Neural-network predictions (not first-principles results).

SrCaU2O8 in P2/m / ML-r2SCAN meta-GGA / electron band mass 6.4 m_0
LaOs2–CdZnTe2(110) interface / ML-r2SCAN meta-GGA / interface energy -0.85 J/m2